Properties predicted by machine learning for real and hypothetical materials (not calculations):

compound & space group & functional & result \\
\hline
hexagonal LaMgAg$_{2}$ & P6$_{3}$/mmc & ML-r²SCAN & resistivity × MFP, worst axis 17.3 ×10⁻¹⁶ Ω m² \\
tetragonal CaLuS$_{2}$F & P4/nmm & ML-r²SCAN+rVV10 and r²SCAN & binding energy of the electron polaron 75 meV \\